# Surrogate-model predictions for materials that may not exist (not calculations)

With ML-r²SCAN, we obtain for LaNiGa2Si (space group I4mm) a shear modulus μ of 60 GPa.
With ML-r²SCAN, we obtain for N$_{2}$SSbScTh$_{2}$ (space group R3m, #160) a shear modulus μ of 48.6 GPa.